Every entry in this file is a machine-learned estimate of what the listed functional would return, not a calculated or measured result. Some random noise has been added.

Within the estimated r2SCAN approximation, the interface segregation energy (lowest-energy interface site minus semiconductor bulk site) for the C-on-Si substitution at the plane of contact between Y and Si(111) (remark: an idealized interface) takes the value -0.37 eV.
The table lists the estimated r2SCAN segregation energy (final minus initial energy as the dopant leaves the semiconductor interior for the best interface site) for the Co_i defect at the plane of contact between Zr2Si and Ge(001) (remark: an idealized interface) as about -2.75 eV.
Turning to the F_i defect at the junction of Nb and Si(110) (remark: an idealized interface), the estimated r2SCAN solute segregation energy (energy with the dopant at its preferred interface site less that with it in the semiconductor) amounts to -1.3 eV.
Q: What is the estimated r2SCAN dopant segregation energy for an interstitial Pd atom at the junction of amorphous Hf0.5Zr0.5O1.45N0.36 and Si(001) (remark: an idealized interface; a learned potential made the glass)? A: -0.3 eV.
The entry for As at a site normally held by Si at the junction of AgZn and Si(111) (remark: an idealized interface) records the estimated r2SCAN dopant segregation energy (best interface site relative to the semiconductor interior, negative if the interface is preferred) as -1.3 eV.
If you need the interfacial dopant segregation energy for an interface between PtSn4 and SiGe(001) containing Se at a site normally held by Si (remark: an idealized interface), estimated r2SCAN gives -1.9 eV.
Density functional theory with estimated r2SCAN puts the segregation energy (final minus initial energy as the dopant leaves the semiconductor interior for the best interface site) for the Al interstitial at the buried interface of amorphous Dy2O3-covered SiGe(001) (remark: an idealized interface; a learned potential made the glass) at about -5.45 eV.
This section concerns an interface between Yb and Ge(110) containing one Na atom in an interstitial position (remark: an idealized interface), whose interface segregation energy (referenced to the dopant inside the semiconductor, negative if the best interface site attracts it) in estimated r2SCAN is -1.8 eV.
The segregation energy (final minus initial energy as the dopant leaves the semiconductor interior for the best interface site) that estimated r2SCAN assigns to the vanadium interstitial in the interfacial region of IrSi/Si(110) (remark: an idealized interface) is -2.01 eV.
The interfacial dopant segregation energy for vanadium at an interstitial site at the junction of Pt2Ge and Si(001) (remark: an idealized interface), according to estimated r2SCAN, is -2.15 eV.
Evaluating the interfacial dopant segregation energy for the Pd interstitial where Pd meets Ge(001) (remark: an idealized interface) with estimated r2SCAN gives -1.6 eV.
The estimated r2SCAN number for the interfacial segregation energy of the Pt_i defect at the interface of amorphous Dy2O3 on SiGe(001) (remark: an idealized interface; a learned potential made the glass) is about -1.3 eV.
For reference, the estimated r2SCAN interface segregation energy (lowest-energy interface site minus semiconductor bulk site) for a substitutional B atom located at the Si(001)/NiGe boundary (remark: an idealized interface) is about -0.9 eV.
Property: segregation energy (final minus initial energy as the dopant leaves the semiconductor interior for the best interface site); system: Bi substituting for Si at the Sc2Pt/Si(001) interface (remark: an idealized interface); estimated r2SCAN value: -1.22 eV.
Question: For Se on the Si sublattice at the plane of contact between Ba (bcc) and Si(001) (remark: an idealized interface), what is the best-site segregation energy in estimated r2SCAN? Answer: -2.2 eV.
In this work, the dopant segregation energy (positive if the dopant prefers the semiconductor interior to every interface site) for substitutional Te on the Si site at the interface between ZrSi and Si(110) (remark: an idealized interface) at the estimated r2SCAN level is -1.4 eV.
Within the estimated r2SCAN approximation, the bulk-to-interface transfer energy (dopant energy at the best interface site minus that in the semiconductor) for the Fe_i defect at the SiGe(110) face beneath a layer of TaB2 (AlB2 type) (remark: an idealized interface) takes the value -1.7 eV.
If you need the interface segregation energy (lowest-energy interface site minus semiconductor bulk site) for Bi at a site normally held by Si at the plane of contact between Yb and Si(110) (remark: an idealized interface), estimated r2SCAN gives -2.4 eV.
